# Output of a DFT surrogate (not first-principles results)

According to ML-r2SCAN meta-GGA, a dilute S solute in Zr (space group P63/mmc) has an E_sol relative to the pure solute element of -1.31 eV.
According to ML-r2SCAN meta-GGA, Al at infinite dilution in face-centered cubic Ag has an E_sol relative to the pure solute element of -0.16 eV.
At the ML-r2SCAN meta-GGA level, Si at infinite dilution in Hf (space group P6_3/mmc, no. 194) shows an E_sol relative to the pure solute element of -0.59 eV.
At the ML-r2SCAN meta-GGA level, V at infinite dilution in Sn (space group Fd-3m, no. 227) shows an E_sol relative to the pure solute element of 1.76 eV.
According to ML-r2SCAN meta-GGA, Sr at infinite dilution in fcc Zn has an E_sol relative to the pure solute element of 1.08 eV.
At the ML-r2SCAN meta-GGA level, Ga at infinite dilution in Ru (space group P6_3/mmc, no. 194) shows an E_sol relative to the pure solute element of -0.06 eV.
At the ML-r2SCAN meta-GGA level, Pt at infinite dilution in Al (space group Fm-3m, no. 225) shows an E_sol relative to the pure solute element of -2.11 eV.
At the ML-r2SCAN+rVV10 level, Y at infinite dilution in Sb (space group R-3m, no. 166) shows an E_sol relative to the pure solute element of -1.10 eV.
According to ML-r2SCAN meta-GGA, a dilute Ag solute in As (space group Pm-3n) has an E_sol relative to the pure solute element of 0.46 eV.
According to ML-r2SCAN+rVV10, Ca at infinite dilution in Bi-II has an E_sol relative to the pure solute element of -1.39 eV.
At the ML-r2SCAN meta-GGA level, Nb at infinite dilution in Au (space group Fm-3m, no. 225) shows an E_sol relative to the pure solute element of 0.14 eV.
At the ML-r2SCAN meta-GGA level, Pt at infinite dilution in Ti (space group P6_3/mmc, no. 194) shows an E_sol relative to the pure solute element of -1.80 eV.
According to ML-r2SCAN meta-GGA, Sn at infinite dilution in face-centered tetragonal In has an E_sol relative to the pure solute element of 0.41 eV.
According to ML-r2SCAN meta-GGA, Mo at infinite dilution in Ni (space group Fm-3m, no. 225) has an E_sol relative to the pure solute element of 0.09 eV.
According to ML-r2SCAN meta-GGA, Sn at infinite dilution in Mn (space group P4_132, no. 213) has an E_sol relative to the pure solute element of -0.06 eV.
According to ML-r2SCAN meta-GGA, Hf at infinite dilution in Re (space group P6_3/mmc, no. 194) has an E_sol relative to the pure solute element of 0.28 eV.
At the ML-r2SCAN meta-GGA level, Si at infinite dilution in Ir (space group Fm-3m, no. 225) shows an E_sol relative to the pure solute element of -0.43 eV.
At the ML-r2SCAN meta-GGA level, Ir at infinite dilution in Rh (space group Fm-3m, no. 225) shows an E_sol relative to the pure solute element of -0.02 eV.